Formula	Symmetry	Theory	Electron band mass [m_0]
Ra4La2Ta2In2O15	Fm-3m	ML-r2SCAN meta-GGA	1.22
Rb2PtI6	C2/m	ML-r2SCAN+rVV10	0.58
monoclinic C₁₂H₁₀N₂PtS₂	C2/c	ML-r2SCAN+rVV10	4.0
monoclinic Na₄K₂Te₃I₁₂	C2/m	ML-r2SCAN+rVV10	0.75
Ca(BrO3)2·H2O	P21/c	ML-r2SCAN meta-GGA	2.67
triclinic C₁₂H₁₂CoCr₂O₆V₂	P-1	ML-r2SCAN+rVV10	15.5
monoclinic V₃P₄O₁₆	P2₁/c	ML-r2SCAN+U	13.0
cubic SrRbAsO₃	P2₁3	ML-r2SCAN meta-GGA	3.6
monoclinic PdAg₂O₃	Cm	ML-r2SCAN meta-GGA	0.99
monoclinic C₁₄H₂₀N₂O₂	P2₁/c	ML-r2SCAN+rVV10	5.0
monoclinic PdS₆F₂	C2/m	ML-r2SCAN+rVV10	1.35
TlLaSiSe4	P21	ML-r2SCAN+rVV10	1.05
trigonal Cd₂ScZrKCl₁₂	P-31c	ML-r2SCAN+rVV10	12.4
monoclinic terbium titanate	C2/m	ML-r2SCAN meta-GGA	5.9
cubic GdKFr₂Cl₆	Fm-3m	ML-r2SCAN+rVV10	16.3
tetragonal K₇CsSe₂S₂	P4/mmm	ML-r2SCAN+rVV10	0.37
C12H8CuIN2	P21/c	ML-r2SCAN meta-GGA	5.2
triclinic Fe₂SrBa₂O₈	P1	ML-r2SCAN+U	5.5
orthorhombic EuKCl₃	Cmcm	ML-r2SCAN+rVV10	0.54
NiIn2GeO6	R3	ML-r2SCAN+U	0.252
orthorhombic Cu₄Th₃BaSiSe₄S₇	I222	ML-r2SCAN meta-GGA	0.89
tetragonal RhMgF₅	P4/nmm	ML-r2SCAN meta-GGA	1.78
C9H7NaO7	P-1	ML-r2SCAN+rVV10	6.9
F-samarium disilicate	-	ML-r2SCAN meta-GGA	0.61